Calculated results with some random noise added

| Crystal | Case | Method | Remark | Result |
|---|---|---|---|---|
| wurtzite AlN | boron substituting for aluminum paired with carbon replacing a nitrogen atom | approximate HSE06 | - | fixed-charge binding energy for B_Al(+1) + C_N(+1) → B_Al–C_N(+2) 1.54 eV |
| ferroelectric orthorhombic HfO2 | complex of F substituting for O and a Hf vacancy | approximate HSE06 | F_O–v_Hf(-5) may not be converged; F_O–v_Hf can rearrange into a lower defect | location of ε(-3/-5) above the valence band edge 5.59 eV |